KHgP3O9 [I4/m]
functional: ML-r²SCAN
mean lattice thermal conductivity with one isotope of each element at 300 K by the Boltzmann equation in r2SCAN: 0.9 W/(m K)

GaAlSi2Se2 [R-3m], temperature: 300
functional: ML-r2SCAN+rVV10
mean lattice thermal conductivity with one isotope of each element at 300 K by the Boltzmann equation in r2SCAN: 25 W/(m K)

Cu2ZnTiSe4 [Cmce, no. 64]
functional: ML-r²SCAN
mean lattice thermal conductivity with one isotope of each element at 300 K by the Boltzmann equation in r2SCAN: 2.8 W/(m K)

Rb2KInSb2 [I-42m, no. 121]
functional: ML-r²SCAN
mean lattice thermal conductivity with one isotope of each element at 300 K by the Boltzmann equation in r2SCAN: 0.7 W/(m K)

AgAlTeSe [I212121, no. 24]
functional: ML-r2SCAN+rVV10
mean lattice thermal conductivity with one isotope of each element at 300 K by the Boltzmann equation in r2SCAN: 0.6 W/(m K)

SrLa5BiS7 [P1, no. 1]
functional: ML-r²SCAN
mean lattice thermal conductivity with one isotope of each element at 300 K by the Boltzmann equation in r2SCAN: 2.8 W/(m K)

Cu2Ga2SeS3 [C2, no. 5], at 300 K
functional: ML-r²SCAN
isotopically pure lattice thermal conductivity: 9 W/(m K)

Au2O3 [Fdd2, no. 43], at 300 K
functional: ML-r²SCAN
isotopically pure lattice thermal conductivity: 38 W/(m K)

Ni2Te3O8 [C2/c, no. 15]
functional: ML-r²SCAN
mean lattice thermal conductivity with one isotope of each element at 300 K by the Boltzmann equation in r2SCAN: 4 W/(m K)

Sc2Al2BiBI2O16 [Cm, no. 8], at 300 K
functional: ML-r2SCAN+U
isotopically pure lattice thermal conductivity: 6 W/(m K)

BaLaReN4 [P21/m, no. 11], at 300 K
functional: ML-r²SCAN
isotopically pure lattice thermal conductivity: 2.0 W/(m K)

Al2Ga2Te3Se3 [C222]
functional: ML-r2SCAN+rVV10
mean lattice thermal conductivity with one isotope of each element at 300 K by the Boltzmann equation in r2SCAN: 5 W/(m K)

Sr3Mn3B4O15 [P63/mmc], at 300 K
functional: ML-r2SCAN+U
isotopically pure lattice thermal conductivity: 4 W/(m K)

Si3(BO3)4 [I-43d]
functional: ML-r²SCAN
mean lattice thermal conductivity with one isotope of each element at 300 K by the Boltzmann equation in r2SCAN: 1.3 W/(m K)

Cs3AuGe4 [Pmmn, no. 59], at 300 K
functional: ML-r²SCAN
isotopically pure lattice thermal conductivity: 0.4 W/(m K)

SmPdS2 [P21/c, no. 14], at 300 K
functional: ML-r²SCAN
isotopically pure lattice thermal conductivity: 1.6 W/(m K)